Surrogate-model predictions

Task: estimate the ML-HSE06 result for the (Na<sub>Al</sub> + Ni<sub>Al</sub>) complex in corundum (Al<sub>2</sub>O<sub>3</sub>).
Answer: E<sub>b</sub> for (Na<sub>Al</sub>-Ni<sub>Al</sub>)<sup>2+</sup> formed from Na<sub>Al</sub><sup>+</sup> + Ni<sub>Al</sub><sup>+</sup> (energy released on pairing) 0.62 eV

Task: estimate the ML-predicted HSE06 result for the (Cu<sub>Ga</sub> + Mg<sub>Ga</sub>) complex in alpha-GaN.
Answer: E<sub>b</sub> for neutral pair from neutral constituents (energy released on pairing) 0.37 eV